Machine-learning estimates, not calculations

Formula, Space group, System, Theory, Remark, Transition level above valence band (+3/+2) [eV]
θ-Al2O3, C2/m, "complex of W at an Al site and an extra, interstitial Co atom", ML-HSE06, shallow levels aren't counted, 2.09